Task: estimate the ML-r2SCAN with HSE06 band edges result for TaNi3 on F-terminated diamond(111) (remark: this method failed a lab check).
Answer: Φ_Bn 0.79 eV

Task: estimate the ML-r2SCAN with HSE06 band edges result for a film of TiGe2 on ZnO(000-1) (remark: this method failed a lab check).
Answer: Φ_Bn 0.36 eV

Q: What does ML-r2SCAN with HSE06 band edges give for MgRh on ZnO(10-10) (remark: this method failed a lab check)?
A: The Φ_Bn is -0.05 eV.

Q: What does ML-r2SCAN with HSE06 band edges give for a film of RhTe2 on ZnO(0001) (remark: this method failed a lab check)?
A: The Φ_Bn is -0.48 eV.

Task: estimate the ML-r2SCAN with HSE06 band edges result for a film of RhSn on SiGe(110) (remark: this method failed a lab check).
Answer: Φ_Bn 0.77 eV

Q: What does ML-r2SCAN with HSE06 band edges give for Zr3Au on β-Ga2O3(001) (remark: this method failed a lab check)?
A: The Φ_Bn is -0.09 eV.

Q: What does ML-r2SCAN with HSE06 band edges give for a film of PtSn2 on H-terminated diamond(001) (remark: this method failed a lab check)?
A: The Φ_Bn is 4.91 eV.

Q: What does ML-r2SCAN with HSE06 band edges give for a film of NbPd3 on O-terminated diamond(001) (remark: this method failed a lab check)?
A: The Φ_Bn is 3.05 eV.

Q: What does ML-r2SCAN with HSE06 band edges give for a film of Mo2N on SiGe(001) (remark: this method failed a lab check)?
A: The Φ_Bn is 0.75 eV.

Task: estimate the ML-r2SCAN with HSE06 band edges result for a film of MgGa2 on SiGe(110) (remark: this method failed a lab check).
Answer: Φ_Bn 0.76 eV

Q: What does ML-r2SCAN with HSE06 band edges give for a film of TiRh3 on Si(110) (remark: this method failed a lab check)?
A: The Φ_Bn is 0.63 eV.

Q: What does ML-r2SCAN with HSE06 band edges give for a film of Ni3Sn4 on SiGe(001) (remark: this method failed a lab check)?
A: The Φ_Bn is 0.76 eV.

Task: estimate the ML-r2SCAN with HSE06 band edges result for a film of ScSi on β-Ga2O3(-201) (remark: this method failed a lab check).
Answer: Φ_Bn -0.26 eV

Q: What does ML-r2SCAN with HSE06 band edges give for a film of V3Rh on 6H-SiC(000-1) (remark: this method failed a lab check)?
A: The Φ_Bn is 1.21 eV.

Q: What does ML-r2SCAN with HSE06 band edges give for a film of Pd5In3 on Ga2AsSb(001) (remark: this method failed a lab check)?
A: The Φ_Bn is 0.15 eV.

Q: What does ML-r2SCAN with HSE06 band edges give for a film of CaGe on GaP(110) (remark: this method failed a lab check)?
A: The Φ_Bn is 1.09 eV.

Task: estimate the ML-r2SCAN with HSE06 band edges result for a film of Ru2B3 on F-terminated diamond(110) (remark: this method failed a lab check).
Answer: Φ_Bn 1.06 eV

Task: estimate the ML-r2SCAN with HSE06 band edges result for a film of IrGa on InGaP2(001) (remark: this method failed a lab check).
Answer: Φ_Bn 0.82 eV

Q: What does ML-r2SCAN with HSE06 band edges give for a film of ScIr2 on GaN(10-10) (remark: this method failed a lab check)?
A: The Φ_Bn is 1.29 eV.

Q: What does ML-r2SCAN with HSE06 band edges give for a film of Nb3Rh on InGaP2(110) (remark: this method failed a lab check)?
A: The Φ_Bn is 0.79 eV.

Task: estimate the ML-r2SCAN with HSE06 band edges result for Pt2Te3 on SiGe(110) (remark: this method failed a lab check).
Answer: Φ_Bn 0.79 eV

Q: What does ML-r2SCAN with HSE06 band edges give for a film of ZrNi3 on Si(111), with Zn segregation (remark: this method failed a lab check)?
A: The Φ_Bn is 0.51 eV.

Task: estimate the ML-r2SCAN with HSE06 band edges result for a film of TiPt3 on AlP(001) (remark: this method failed a lab check).
Answer: Φ_Bn 0.78 eV

Task: estimate the ML-r2SCAN with HSE06 band edges result for a film of Nb3Ir on β-Ga2O3(100) (remark: this method failed a lab check).
Answer: Φ_Bn 0.27 eV